Machine-learned estimates follow: all values approximate what the named method would give, and none is a calculation or measurement. Some random noise has been added.

System: Tl(0001)/Si2N2O(110) with S impurities at 1.3e15 cm⁻² between film and substrate (remark: this method failed its lab check); functional: surrogate r2SCAN+rVV10; interfacial work of separation: about 0.75 J m-2.
Question: For TiAl(101) on Al-terminated Ti2AlN(0001) with C at 1/4 monolayer coverage between them (remark: not checked against measurements), what is the relaxed separation work (lower of the values for leaving the impurity on the film or on the substrate) in surrogate r²SCAN? Answer: 2.8 J m-2.
The predicted work of separation (relaxed separated slabs minus the joined interface, per unit area, with the impurity on its preferred side) for Sn(100) bonded to PtSi(210) with 3/4 ML of O in between (remark: not checked against measurements), using surrogate r²SCAN, is 1.3 J m-2.
Within the surrogate r2SCAN+rVV10 approximation, the impurity-modified work of separation for CoAl(110) in contact with B-terminated ScB2(0001) across an interface containing a sheet density of 3.5e14 Mg atoms per cm² (remark: this method has passed no lab check, and failed one on pairs that react) takes the value 1.35 J m-2.
The surrogate r2SCAN+rVV10 number for the relaxed separation work of the CuAu(101)/tetragonal zirconia-type HfO2(101) junction incorporating B at 1/3 monolayer coverage (remark: this method failed a lab check: a work of adhesion's change between two substrates) is 1.3 J m-2.
For Cr(110) on VN(110) with 1/4 ML of Zr where the two meet (remark: not checked against measurements), we find the surrogate r²SCAN film-substrate work of separation (including relaxation, with the impurity remaining on the surface where it is more stable) to be 2.4 J m-2.
Using surrogate r²SCAN, we find that the impurity-modified work of separation for Pd(111) in contact with RuO2(100) across an interface containing F at an areal density of 4.3 nm^-2 (remark: not checked against measurements) is about 1.57 J m-2.
Turning to In(101)/Mo2C(111) with N at a dose of 9.2e14 cm^-2 between film and substrate (remark: this method has passed no lab check, and failed one on pairs that react), the surrogate r2SCAN+rVV10 film-substrate work of separation (including relaxation, with the impurity remaining on the surface where it is more stable) amounts to about 1.4 J m-2.
We consider the Nb(110)/BaO-terminated BaTiO3(001) boundary decorated with 6.3e14 B atoms per square centimetre (remark: not checked against measurements), for which the surrogate r²SCAN relaxed work of separation (impurity left on the energetically preferred surface) is 1.27 J m-2.
The surrogate r2SCAN+rVV10 functional places the separation energy per unit area (after relaxation, impurity kept on the side that minimizes the energy) for W2C(111) coated with Ga(010), with an amount of N equivalent to 0.93 ML at the boundary (remark: this method has passed no lab check, and failed one on pairs that react) at about 2.1 J m-2.
